Rough figures, taken from calculations and perturbed at random.

Q: What is the approximate HSE binding energy of the complex (positive if bound) for neutral pair from neutral constituents for the (Al_{Sn}–V_{O}) defect complex in cassiterite (tin dioxide)? A: about 3.37 eV.
What does approximate HSE give for the binding energy of the complex (positive if bound) for neutral pair from neutral constituents of the (Bi_{Si}–Cl_{i}) defect complex in silicon? about 0.81 eV.
If you need the binding energy of the complex (positive if bound) for neutral pair from neutral constituents for Cd on Ga's site next to Mg on Ga's site in zinc-blende GaP (F-43m), approximate HSE gives 0.3 eV.
As for F on C's site next to N on C's site in 4H-SiC (P63mc), the binding energy of the complex (positive if bound) for neutral pair from neutral constituents with approximate HSE comes out at about 1.74 eV.
The approximate HSE data give the binding energy of the complex (positive if bound) for neutral pair from neutral constituents for the (Y_{Hf}–Zr_{Hf}) defect complex in hafnium oxide (#29) as about 0.59 eV.
Method: approximate HSE; property: binding energy of the complex (positive if bound) for neutral pair from neutral constituents; structure: Ge on Zr's site next to Ge on Zr's site in monoclinic ZrO2 (P21/c); value: 0.46 eV.
For the binding energy of the complex (positive if bound) for neutral pair from neutral constituents for the (C_{Al}–F_{O}) defect complex in α-alumina (#167) (remark: C_Al–F_O can rearrange into a lower defect), the approximate HSE value is about 3.73 eV.
The predicted binding energy of the complex (positive if bound) for neutral pair from neutral constituents for S on O's site next to Zn on Ga's site in β-Ga2O3 (C2/m), using approximate HSE, is about 1.13 eV.
The table lists the approximate HSE binding energy of the complex (positive if bound) for neutral pair from neutral constituents for Zn on Si's site next to interstitial C in diamond cubic Si (Fd-3m) (remark: Zn_Si–C_i(0) can rearrange into a lower defect; Zn_Si–C_i(0) has rearranged away from the named sites; the host may rearrange around Zn_Si–C_i(0); Zn_Si–C_i can rearrange into a lower defect) as 1.90 eV.
In approximate HSE, the binding energy of the complex (positive if bound) for neutral pair from neutral constituents associated with the (Be_{Ga}–S_{As}) defect complex in gallium arsenide is about 1.57 eV.
In the approximate HSE description of the (Al_{Zr}–Sr_{Zr}) defect complex in monoclinic zirconia (#14) (remark: the host may rearrange around Al_Zr–Sr_Zr(0); the host may rearrange around Sr_Zr(0)), the binding energy of the complex (positive if bound) for neutral pair from neutral constituents is about 1.5 eV.
The binding energy of the complex (positive if bound) for neutral pair from neutral constituents that approximate HSE assigns to Si on Ga's site next to Sn on Ga's site in zinc-blende GaAs (F-43m) is 0.11 eV.
The approximate HSE number for the binding energy of the complex (positive if bound) for neutral pair from neutral constituents of the (Be_{Ga}–Cu_{Ga}) defect complex in gallium arsenide is about -0.1 eV.
Using approximate HSE, we find that the binding energy of the complex (positive if bound) for neutral pair from neutral constituents for the (F_{O}–N_{O}) defect complex in monoclinic hafnium oxide is 4.10 eV.
Based on approximate HSE, the binding energy of the complex (positive if bound) for neutral pair from neutral constituents for the (Si_{Ga}–N_{i}) defect complex in gallium nitride is estimated at about 1.82 eV.
For reference, the approximate HSE binding energy of the complex (positive if bound) for neutral pair from neutral constituents for C on As's site next to Te on As's site in zinc-blende GaAs (F-43m) is about 1.6 eV.
In the approximate HSE description of the (Sb_{Ge}–Sn_{Ge}) defect complex in germanium, the binding energy of the complex (positive if bound) for neutral pair from neutral constituents is 0.4 eV.
When the (Mg_{Cu}–Na_{Cu}) defect complex in cuprite cuprous oxide (remark: the host may rearrange around Mg_Cu–Na_Cu(0)) is treated with approximate HSE, the binding energy of the complex (positive if bound) for neutral pair from neutral constituents is about 0.10 eV.
